Approximate values from a learned model for materials that may not exist.

| Formula | Space group | System | Method | Formation enthalpy [eV] |
|---|---|---|---|---|
| NaLiHfUO6 | Cc | neutral Vac_O defect, oxygen-rich environment | ML-DFT-r2SCAN | 4.1 |
| Mo8N | P42/mnm | neutral N vacancy, N-rich | ML-DFT-r2SCAN | 2.0 |
| HfLiAs | F-43m | neutral Vac_As defect, arsenic-rich environment | ML-DFT-r2SCAN | 3.5 |
| Pt3P4 | C2/m | neutral Vac_Pt defect, platinum-rich environment | ML-DFT-r2SCAN | 2.6 |
| K4Ru3Ir5Ge8 | P-42m | neutral Vac_Ir defect, iridium-rich environment | ML-DFT-r2SCAN | 1.2 |
| La2PtO5 | P-1 | neutral Vac_La defect, lanthanum-rich environment | ML-DFT-r2SCAN | 11.1 |
| Ru3Ge2Pd4 | Cmcm | neutral Ge vacancy, Ge-rich | ML-DFT-r2SCAN | 2.5 |
| Ce2S5 | P42/nmc | neutral S vacancy, S-rich | ML-DFT-r2SCAN | 0.2 |
| PrMn7O12 | P-3m1 | neutral Vac_O defect, oxygen-rich environment | ML-DFT-r2SCAN | 3.4 |
| Ba2GaAl2 | C2/m | neutral Vac_Ga defect, gallium-rich environment | ML-DFT-r2SCAN | 1.5 |
| GaSnTaO6 | P-31c | neutral Vac_O defect, oxygen-rich environment | ML-DFT-r2SCAN | 4.6 |
| NbIn2Ga26As29 | F-43m | neutral Vac_In defect, indium-rich environment | ML-DFT-r2SCAN | 1.3 |